{"formula": "LiYF4 (112)–Ru (0001) interface", "xc": "ML-r2SCAN+rVV10 with HSE06 band edges", "n-type SBH [eV]": 4.23}
{"formula": "Cu3Au(111) on Bi2O3(−101) (bismite structure)", "xc": "ML-r2SCAN+rVV10 with HSE06 band edges", "n-type SBH [eV]": 1.58}
{"formula": "BaWO4 (101)–Ag (001) interface", "xc": "ML-r2SCAN+rVV10 with HSE06 band edges", "n-type SBH [eV]": 2.66}
{"formula": "LiYF4 (112)–Rh (111) interface", "xc": "ML-r2SCAN+rVV10 with HSE06 band edges", "n-type SBH [eV]": 4.57}
{"formula": "BaO-terminated BaZrO3 (001)–Pb (001) interface", "xc": "ML-r2SCAN+rVV10 with HSE06 band edges", "n-type SBH [eV]": 2.00}
{"formula": "Zr-terminated SrZrO3 (101)–La (111) interface", "xc": "ML-r2SCAN+rVV10 with HSE06 band edges", "n-type SBH [eV]": 0.73}
{"formula": "La-terminated La2SiO5 (010)–La (111) interface", "xc": "ML-r2SCAN+rVV10 with HSE06 band edges", "n-type SBH [eV]": 1.35}
{"formula": "β-gallia-structured Al2O3 (100)–Sb (0001) interface", "xc": "ML-r2SCAN+rVV10 with HSE06 band edges", "n-type SBH [eV]": 3.10}
{"formula": "LiYF4 (101)–Sn (100) interface", "xc": "ML-r2SCAN+rVV10 with HSE06 band edges", "n-type SBH [eV]": 4.06}
{"formula": "LiNbO3 (11−20)–W (110) interface", "xc": "ML-r2SCAN+rVV10 with HSE06 band edges", "n-type SBH [eV]": 0.92}
{"formula": "Ir(111) on Sr2TiO4(001) (K2NiF4 structure)", "xc": "ML-r2SCAN+rVV10 with HSE06 band edges", "n-type SBH [eV]": 1.28}
{"formula": "Cu(001) on NaTaO3(010) (orthorhombic perovskite structure)", "xc": "ML-r2SCAN+rVV10 with HSE06 band edges", "n-type SBH [eV]": 0.40}
{"formula": "SnO (001)–Rh (111) interface", "xc": "ML-r2SCAN+rVV10 with HSE06 band edges", "n-type SBH [eV]": -0.06}
{"formula": "SnO2 (100)–Mo (110) interface", "xc": "ML-r2SCAN+rVV10 with HSE06 band edges", "n-type SBH [eV]": -0.50}
{"formula": "Os(0001) on Al-ended LiAlO2(101) (γ-LiAlO2 structure)", "xc": "ML-r2SCAN+rVV10 with HSE06 band edges", "n-type SBH [eV]": 3.43}
{"formula": "rutile-structured TiO2 (101)–Al3Sc (111) interface", "xc": "ML-r2SCAN+rVV10 with HSE06 band edges", "n-type SBH [eV]": 0.33}